Output of a DFT surrogate for possibly hypothetical materials (not simulated directly)

* 41.5Al2O3-28La2O3-30.5SiO2 glass (mol%): ML-r2SCAN meta-GGA (remark: a learned potential made the glass) formation energy E_f -3.32 eV per atom
* Ga0.63Mg0.3Ti0.07O1.113N0.181 glass: ML-r2SCAN meta-GGA (remark: a learned potential made the glass) formation energy E_f -2.21 eV per atom
* amorphous Si73La27 oxynitride with 17% N: ML-r2SCAN meta-GGA (remark: a learned potential made the glass) formation energy E_f -2.79 eV per atom
* 85.1SiO2-8.6Ta2O5-6.3La2O3 glass (mol%): ML-r2SCAN meta-GGA (remark: a learned potential made the glass) formation energy E_f -3.01 eV per atom
* As33S67 glass: ML-r2SCAN+D3 (remark: a learned potential made the glass) formation energy E_f -0.03 eV per atom
* amorphous As54Si22Se24: ML-r2SCAN+D3 (remark: a learned potential made the glass) formation energy E_f -0.07 eV per atom
* Al0.66Ti0.34O1.256N0.276 glass: ML-r2SCAN meta-GGA (remark: a learned potential made the glass) formation energy E_f -2.70 eV per atom
* Ga17Si6Te62Se15 glass: ML-r2SCAN+D3 (remark: a learned potential made the glass) formation energy E_f -0.14 eV per atom
* amorphous Ga56Ta33Y11 oxide: ML-r2SCAN meta-GGA (remark: a learned potential made the glass) formation energy E_f -2.69 eV per atom
* Si0.87Mg0.13O1.68N0.126 glass: ML-r2SCAN meta-GGA (remark: a learned potential made the glass) formation energy E_f -2.74 eV per atom
* amorphous La51Al32Si11Ta6 oxide: ML-r2SCAN meta-GGA (remark: a learned potential made the glass) formation energy E_f -3.43 eV per atom
* Si0.74Ti0.17Sc0.09O1.496N0.306 glass: ML-r2SCAN meta-GGA (remark: a learned potential made the glass) formation energy E_f -2.63 eV per atom